Neural-network predictions for real and hypothetical materials:

When a-Ta$_{0.7}$Ca$_{0.3}$O$_{2.05}$ on Ga$_{2}$AsP is calculated with ML-r²SCAN with hybrid band edges (remark: a learned potential made the glass; this method failed a lab check), the conduction band offset E$_{c}$(Ta$_{0.7}$Ca$_{0.3}$O$_{2.05}$) − E$_{c}$(Ga$_{2}$AsP) is 1.16 eV.
We ran ML-r²SCAN+rVV10 with HSE06 band edges on monolayer SnO on RuO2(110) (remark: this method failed a lab check) and found that its Schottky barrier height for electrons is 2.32 eV.
We ran ML-DFT-r2SCAN on AuNaF$_{4}$ (C2/c) (at 300 K) and found that its κ$_{lat}$ without phonon-isotope scattering is 1.37 W m-1 K-1.
We ran ML-DFT-r2SCAN on amorphous Ta78Mo22 oxide (remark: a learned potential made the glass) and found that its total dielectric constant (electronic + ionic) is 18.8.
We ran ML-DFT-r2SCAN on the (111) surface of cubic double perovskite BiBa$_{2}$SbO$_{6}$ and found that its valence band maximum below the vacuum level is 3.64 eV.
We ran ML-DFT-r2SCAN on ordered Hf$_{2.5}$Ti$_{2.5}$Ce$_{3}$ (Amm2) and found that its formation energy from the elements is 0.11 eV/atom.
When Dy(10-10) deposited on MgO(100) is calculated with ML-r²SCAN+rVV10 with HSE06 band edges (remark: this method failed a lab check; 4f levels left out), the Schottky barrier height for electrons is 1.86 eV.
When BL MnSe$_{2}$ is calculated with ML-r²SCAN+rVV10 (remark: this method failed a lab check), the interfacial work of separation is 0.316 J/m2.
When the interface of Ca$_{0.5}$Pb$_{0.5}$HfO$_{3}$ with Ba$_{0.5}$Pb$_{0.5}$SnO$_{3}$ on a (001) SrSnO$_{3}$ substrate is calculated with an ML model of a dielectric-dependent hybrid + spin-orbit coupling (remark: this method failed a lab check), the conduction band offset E$_{c}$(Ba$_{0.5}$Pb$_{0.5}$SnO$_{3}$) − E$_{c}$(Ca$_{0.5}$Pb$_{0.5}$HfO$_{3}$) is -2.32 eV.
When Ca$_{2}$Al$_{2}$O$_{5}$(010)/BaTiSi$_{3}$O$_{9}$(11-20) is calculated with ML-r²SCAN+rVV10 (remark: this method failed a lab check), the separation work is 2.07 J/m2.
We ran ML-DFT-r2SCAN on the (0001) surface of UHo$_{6}$O$_{12}$ (R-3) (remark: 4f levels left out) and found that its valence band maximum below the vacuum level is 6.05 eV.
We ran ML-DFT-r2SCAN on ScSrCsBr$_{6}$ (P-31c) and found that its electronic part of the relative permittivity at the r²SCAN level is 2.81.
We ran ML-DFT-r2SCAN on Cr solute in Cu at 750 K and found that its Gibbs free energy of grain boundary segregation is -0.30 eV.
When BaV(BO3)2 (P-1) is calculated with ML-r²SCAN+U, the bulk modulus K is 105 GPa.
When AlCoLa$_{3}$Te$_{7}$ (P6$_{3}$) is calculated with ML-DFT-r2SCAN (remark: without LO-TO splitting), the highest-frequency Γ mode without LO–TO splitting is 316 1/cm.
When a film of crystalline PbNb on a-ZrO$_{2}$, interfacial oxygen 2 nm⁻² is calculated with ML-DFT-r2SCAN (remark: a learned potential made the glass; this method failed a lab check), the effective work function is 3.93 eV.
When a film of crystalline HfNbN$_{2}$ on a-HfO$_{2}$, interfacial oxygen 4.5 nm⁻² is calculated with ML-DFT-r2SCAN (remark: a learned potential made the glass; this method failed a lab check), the effective work function is 4.42 eV.
When a film of crystalline RuSc on a-Al$_{2}$O$_{3}$, interfacial oxygen 7 nm⁻² is calculated with ML-DFT-r2SCAN (remark: a learned potential made the glass), the W$_{sep}$ (unrelaxed) is 3.22 J/m2.
When the interface of CaZrO$_{3}$ with SrZr$_{0.25}$Sn$_{0.75}$O$_{3}$ on a (001) K$_{0.5}$Ag$_{0.5}$TaO$_{3}$ substrate is calculated with an ML model of a dielectric-dependent hybrid + spin-orbit coupling (remark: this method failed a lab check), the valence band offset E$_{v}$(CaZrO$_{3}$) − E$_{v}$(SrZr$_{0.25}$Sn$_{0.75}$O$_{3}$) is 0.27 eV.
We ran ML-r²SCAN+rVV10 on glassy Hf–P–Se (27 at.% Hf, 38 at.% P and 35 at.% Se) (remark: a learned potential made the glass) and found that its density is 6.74 g/cm3.
We ran ML-DFT-r2SCAN on the (0001) surface of Ba$_{3}$Sb$_{2}$O$_{8}$ (R-3m) and found that its surface energy γ is 0.51 J/m2.
When the Se–Al antisite pair in Al$_{18}$Se$_{25}$ (Pmn2$_{1}$) (charge: 0) is calculated with ML-DFT-r2SCAN, the formation energy of a close antisite pair is 3.44 eV.
When Cd2Cu3Hg4O9 (P213) is calculated with ML-r²SCAN+U, the conduction-band effective mass is 0.72 m_0.
We ran ML-DFT-HSE06 on KPuO$_{6}$As (P-1) and found that its estimated E$_{g}$ is 3.36 eV.
When Ta4NiO4 (I4/m) is calculated with ML-DFT-r2SCAN, the bulk modulus K is 233 GPa.
When W$_{2}$Mg$_{7}$Ba$_{2}$N$_{10}$ (I-42m) is calculated with ML-DFT-r2SCAN, the effective mass of holes is 2.66 m_0.
We ran ML-r²SCAN with HSE06's shift on glassy SiAlTiBO$_{x}$ (Si:Al:Ti:B = 82:7:6:5) (remark: a learned potential made the glass; this method failed a lab check) and found that its estimated optical band gap E$_{g}$ from the Tauc plot is 5.00 eV.
We ran ML-r²SCAN+rVV10 on cubic GeTe(100)/Pd$_{7}$Se$_{2}$(10-1) (remark: this method failed a lab check) and found that its separation work is 1.91 J/m2.
When SnMg$_{4}$S$_{6}$ (Cc) is calculated with ML-DD-r²SCANH with spin-orbit coupling, the estimated E$_{g}$ is 4.22 eV.
When the K$_{2}$MgH$_{4}$(001)/monoclinic Al$_{2}$O$_{3}$(100) heterojunction is calculated with ML-r²SCAN+rVV10 with HSE06 band edges, the valence band offset E$_{v}$(K$_{2}$MgH$_{4}$) − E$_{v}$(Al$_{2}$O$_{3}$) is 2.01 eV.
We ran ML-r²SCAN, quasi-harmonic to first order on Mg$_{8}$MoO$_{32}$S$_{7}$ (Cmm2) and found that its r2SCAN-calculated average linear thermal expansivity at T = 300 K is 15.0 ppm/°C.
When the (001) surface of Zn$_{2}$HgSe$_{2}$I$_{2}$ (P-4m2) is calculated with ML-r²SCAN+rVV10, the surface energy γ is 0.18 J/m2.